{"formula": "trigonal BaLaNi2P2", "sg": "No. 164", "xc": "ML-r2SCAN", "F_vib including zero-point energy at 1000 K [meV/atom]": -402}
{"formula": "orthorhombic InTeCl", "sg": "No. 58", "xc": "ML-r2SCAN+rVV10", "F_vib including zero-point energy at 1000 K [meV/atom]": -496}
{"formula": "orthorhombic CaLaAgTe2Se", "sg": "No. 63", "xc": "ML-r2SCAN+rVV10", "F_vib including zero-point energy at 1000 K [meV/atom]": -511}
{"formula": "orthorhombic LiPa3O8", "sg": "No. 38", "xc": "ML-r2SCAN+U", "F_vib including zero-point energy at 1000 K [meV/atom]": -253}
{"formula": "LaLuO2Te", "sg": "I4mm", "xc": "ML-r2SCAN", "F_vib including zero-point energy at 1000 K [meV/atom]": -357}
{"formula": "rhombohedral YGeO", "sg": "No. 166", "xc": "ML-r2SCAN", "F_vib including zero-point energy at 1000 K [meV/atom]": -309}
{"formula": "rhombohedral Ba3Ra3Sc2Fe2O12", "sg": "No. 167", "xc": "ML-r2SCAN+U", "F_vib including zero-point energy at 1000 K [meV/atom]": -308}
{"formula": "rhombohedral KCa12Ti4O18(SO4)2F", "sg": "No. 166", "xc": "ML-r2SCAN", "F_vib including zero-point energy at 1000 K [meV/atom]": -212}